Approximate values from a learned model for possibly hypothetical materials (not simulated directly).

ML-r2SCAN+SOC predicts that Ca$_{6}$P$_{3}$HCl$_{2}$ (P$\bar{3}$m1) has a SOC-induced valence-band spin splitting of 0.00 meV.
ML-r2SCAN+SOC predicts that Pb$_{2}$RhTaO$_{6}$ (Fm$\bar{3}$m) has a SOC-induced valence-band spin splitting of 0.00 meV.
ML-r2SCAN+SOC predicts that Na3CrO4Br (P4/nmm) has a SOC-induced valence-band spin splitting of 0.00 meV.
ML-r2SCAN+SOC gives ScZrSbO$_{6}$ (P312) a SOC-induced valence-band spin splitting of 0.93 meV.
ML-r2SCAN+SOC predicts that sodium hexafluorohafnate (Na$_{2}$HfF$_{6}$) (P321) has a SOC-induced valence-band spin splitting of 3.49 meV.
ML-r2SCAN+SOC gives Ra$_{4}$PbF$_{10}$ (I4/mmm) a SOC-induced valence-band spin splitting of 0.00 meV.
ML-r2SCAN+SOC gives C$_{16}$H$_{11}$BrI$_{2}$Te (P$\bar{1}$) a SOC-induced valence-band spin splitting of 0.00 meV.
ML-r2SCAN+SOC predicts that Li$_{3}$Cr$_{2}$NpS$_{6}$ (C2/m) has a SOC-induced valence-band spin splitting of 0.00 meV.
ML-r2SCAN+SOC gives Mn$_{4}$Nb$_{2}$Ni$_{2}$RuO$_{21}$ (P$\bar{1}$) a SOC-induced valence-band spin splitting of 0.00 meV.
ML-r2SCAN+SOC predicts that InTiF$_{5}$ (C2/c) has a SOC-induced valence-band spin splitting of 0.00 meV.
ML-r2SCAN+SOC predicts that CuSiNiSn$_{3}$Te$_{6}$S$_{22}$ (P2$_{1}$/m) has a SOC-induced valence-band spin splitting of 0.00 meV.
ML-r2SCAN+SOC gives Cd$_{2}$(CrO$_{4}$)(OH)$_{2}$ (C2/c) a SOC-induced valence-band spin splitting of 0.00 meV.
ML-r2SCAN+SOC predicts that SnGaAsSe (P-1) has a SOC-induced valence-band spin splitting of 0.00 meV.
ML-r2SCAN+SOC predicts that Ba$_{4}$OSe$_{3}$ (Pmm2) has a SOC-induced valence-band spin splitting of 0.09 meV.
ML-r2SCAN+SOC gives Pu$_{3}$Ga$_{3}$Ag$_{3}$Te$_{8}$Se$_{4}$ (P$\bar{1}$) a SOC-induced valence-band spin splitting of 0.00 meV.
ML-r2SCAN+SOC gives C$_{14}$H$_{17}$Hg$_{3}$O$_{4}$S (P$\bar{1}$) a SOC-induced valence-band spin splitting of 0.00 meV.